Machine-learning estimates, not calculations

Formula, Case, Functional, Binding energy (positive if they attract) (Au_Si(0) + B_C(0) → Au_Si–B_C(0)) [eV]
3C-SiC, 1NN complex of B at a site normally held by C with the Au_Si substitutional defect, surrogate HSE06, 1.76